Surrogate-model predictions

Calculations on substitutional Sr on the Ru sublattice diffusing with a Ru vacancy in Ru in P63/mmc (hcp) with ML-r2SCAN yield a hopping barrier for long-range diffusion of 2.66 eV.
Calculations on the Mn interstitial and the As_Si substitutional defect side by side in silicon with surrogate HSE06 (remark: shallow levels aren't counted) yield a depth of the +2/+1 level below the CBM of 0.56 eV.
With ML-HSE06, we obtain for the 1NN complex of Sr at a site normally held by Zr with Sn at a site normally held by Zr in monoclinic ZrO2 (remark: shallow levels aren't counted) a -2/-4 ionization level above the VBM of 4.57 eV.
With ML-predicted HSE06, we obtain for a nearest-neighbor pair of antimony on the aluminum site and a sodium atom occupying an aluminum site in wurtzite AlN (remark: shallow levels aren't counted) a thermodynamic charge transition level (0/-2) from the valence band of 4.5 eV.
With surrogate HSE06, we obtain for Hf on Ga's site next to interstitial Mn in β-Ga2O3 in C2/m a neutral complex dissociation energy of 0.02 eV.
Calculations on Ga occupying one Si site adjacent to B occupying one Si site in Si2N2O in Cmc21 with surrogate HSE06 (remark: shallow levels aren't counted) yield a ε(+1/0) above the valence band maximum of 0.25 eV.
With ML-r2SCAN, we obtain for migration of interstitial S in La2O3 in P-3m1 (hexagonal, charge 0) an energy barrier for diffusion (excluding formation) of 0.86 eV.
With ML-estimated HSE06, we obtain for F substituting for As paired with a missing B atom in zinc-blende BAs (remark: shallow levels aren't counted) a 0/-1 level, VBM-referenced of 0.7 eV.
With ML-estimated r2SCAN, we obtain for interstitial Fe diffusion in C in Fd-3m (diamond-cubic, charge +2) a migration barrier of 2 eV.
With ML-r2SCAN, we obtain for the Cl interstitial with charge -1 in Y2O3 in Ia-3 (bixbyite) a long-range migration barrier of 1.58 eV.
Calculations on Mn migration by the vacancy mechanism in SiC in F-43m (3C, on Si's site, paired with a vacancy of Si, charge +1) with estimated r2SCAN yield a rate-limiting migration barrier of 5.9 eV.
With ML-predicted HSE06, we obtain for an extra O atom between lattice sites adjacent to Cd on the Ga sublattice in wurtzite GaN a binding energy (positive if they attract) (Fermi level at mid-gap) of 0.01 eV.